Estimated by a model fitted to DFT

{"compound": "beta-gallium oxide", "space_group": "C2/m, #12", "system": "nearest-neighbor Mn_i–Te_O pair", "method": "surrogate hybrid DFT (HSE06)", "E_bind (Fermi level in the middle of the gap, isolated defects minus complex) [eV]": 0.12}
{"compound": "zinc-blende SiGe", "space_group": "F-43m", "system": "F on Si's site next to Sc on Ge's site, an ordered alloy", "method": "ML-hybrid DFT (HSE06)", "remark": "shallow levels aren't counted", "E_CBM - E(+1/0) [eV]": 0.68}
{"compound": "hexagonal La2O3", "space_group": "P-3m1", "system": "P on La's site next to interstitial O", "method": "surrogate hybrid DFT (HSE06)", "E_bind (P_La•• + O_i′′ -> (P_La–O_i)×, isolated defects minus complex) [eV]": 1.41}
{"compound": "monoclinic hafnium oxide", "system": "nearest-neighbor Fe_Hf–Ba_Hf pair", "method": "ML-hybrid DFT (HSE06)", "remark": "shallow levels aren't counted", "E(-1/-2) - E_VBM [eV]": 1.98}
{"compound": "wurtzite aluminum nitride", "space_group": "P6_3mc, #186", "system": "nearest-neighbor Mn_Al–Hf_Al pair", "method": "estimated hybrid DFT (HSE06)", "remark": "shallow levels aren't counted", "E(+2/+1) - E_VBM [eV]": 0.76}
{"compound": "TiO2", "space_group": "I41/amd", "system": "Sb migration by the vacancy mechanism, anatase, on Ti's site, paired with a vacancy of Ti, charge -3", "method": "ML-predicted DFT (r2SCAN)", "migration barrier [eV]": 2.67}
{"compound": "ZB indium phosphide", "system": "nearest-neighbor Lu_In–F_P pair", "method": "ML-estimated hybrid DFT (HSE06)", "remark": "shallow levels aren't counted", "E(+2/+1) - E_VBM [eV]": 0.83}
{"compound": "ZnO", "space_group": "P63mc", "system": "Re migration by the vacancy mechanism, wurtzite, on Zn's site, paired with a vacancy of Zn, charge -2", "method": "surrogate DFT (r2SCAN)", "migration barrier [eV]": 1.48}
{"compound": "C", "space_group": "Fd-3m", "system": "P on C's site next to Pd on C's site", "method": "estimated hybrid DFT (HSE06)", "remark": "shallow levels aren't counted", "E(+2/+1) - E_VBM [eV]": 0.01}
{"compound": "cubic gold (Au)", "space_group": "Fm-3m, #225", "system": "vacancy-assisted diffusion of substitutional Ga on Au sites, fcc", "method": "ML-DFT (r2SCAN)", "migration barrier [eV]": 0.43}
{"compound": "c-silicon", "system": "nearest-neighbor Co_Si–Au_Si pair", "method": "surrogate hybrid DFT (HSE06)", "remark": "shallow levels aren't counted", "E(+1/0) - E_VBM [eV]": 0.02}
{"compound": "beta-silicon carbide", "system": "nearest-neighbor Mn_i–B_C pair", "method": "surrogate hybrid DFT (HSE06)", "remark": "shallow levels aren't counted", "E(+2/+1) - E_VBM [eV]": 0.89}
{"compound": "tetragonal germanium dioxide (GeO2)", "space_group": "P4_2/mnm, #136", "system": "interstitial Ga diffusion, rutile, 3+ charge state", "method": "estimated DFT (r2SCAN)", "migration barrier [eV]": 0.31}
{"compound": "h-boron nitride", "space_group": "P6_3/mmc, #194", "system": "nearest-neighbor F_N–Ca_B pair", "method": "ML-estimated hybrid DFT (HSE06)", "remark": "shallow levels aren't counted", "E_CBM - E(0/-1) [eV]": 1.38}
{"compound": "bixbyite indium oxide", "space_group": "Ia-3, #206", "system": "nearest-neighbor Zr_In–Be_In pair", "method": "ML-estimated hybrid DFT (HSE06)", "E_bind (neutral defects, isolated defects minus complex) [eV]": 1.99}
{"compound": "cubic germanium (Ge)", "space_group": "Fd-3m, #227", "system": "interstitial Ta diffusion, diamond-cubic, 1+ charge state", "method": "ML-estimated DFT (r2SCAN)", "migration barrier [eV]": 1.54}